crystal  space group  case  theory  remark  result
orthorhombic Sr₂PdO₃(001) deposited on α-GaGeTe(0001)  -  -  ML-r2SCAN+rVV10 with HSE06 band edges  -  valence band step from GaGeTe to Sr₂PdO₃ -0.24 eV
Sr2PbO4  Pbca  (001) surface  ML-r²SCAN  -  ionization potential 4.34 eV
Ge₃Sb₄  Imma  -  ML-DD-r2SCANH with spin-orbit coupling  -  estimated Eg 0.36 eV
Tl(0001) in contact with tetragonal zirconia-structured HfO₂(001)  -  -  ML-r2SCAN+rVV10 with HSE06 band edges  -  Schottky barrier to the conduction band 1.26 eV
CuZn3GaSe5  P1  -  ML-r2SCAN+rVV10  -  average lattice thermal conductivity κL at 300 K without isotope scattering (Boltzmann transport equation, r2SCAN) 9.0 W/m·K
ZrSi on Ge(110)  -  -  ML-r2SCAN with HSE06 band edges  this method failed a lab check  Schottky barrier to the conduction band 0.49 eV
OsTl₂O₃(001) surface  C2/m  from the bulk band edges  ML-HSE  -  ionization potential 4.33 eV
Mg3RhGa  Cmcm  (023) surface  ML-GGA-PBEsol  -  work function φ 3.65 eV
MoRuZn  I4mm  (101) surface  ML-r²SCAN  -  work function φ 4.39 eV
Zn3Ga5FeIr3F2  P31m  -  ML-r²SCAN  -  shear modulus μ 40.2 GPa
melt-quenched amorphous La₀.₅₆Si₀.₃₄Sr₀.₁O₁.₁₇₈N₀.₂₉₅  -  -  an ML model of a learned potential  -  density ρ 5.12 g/cc
Hf₃YO₃N₃  R3̄  -  ML-r²SCAN  -  bulk elastic modulus 198 GPa